Estimates, from a fitted model

ML-estimated band gap [eV]
La2Mo0.08O6Te0.92 = 3.7
RbPbCO3F = 4.3
AgAl0.6In0.4Se2 = 2.0
Sb0.44Bi0.56SeI (Pnma) = 1.4
ScTlO0.3S1.7 (P63/mmc) = 1.6
Ga0.1Fe0.9AgS2 = 0.9
La0.7Lu1.3O3 = 5.5
V0.74Sn0.26O2 (P42/mnm) = 1.0
Cu1.83Ag0.02Zn0.66Cd0.44SnS4.1 = 1.4
Na3GaAs2 = 1.1
Mg1.52Zn0.48SbN3 (P63mc) = 2.4
AlAgHg2Te4 = 0.70
BiOBr0.28I0.72 = 1.8
PbMo0.5W0.5O4 = 3.6
Ga1.7Cu0.3S2.9 = 2.5
TbH3 = 2.5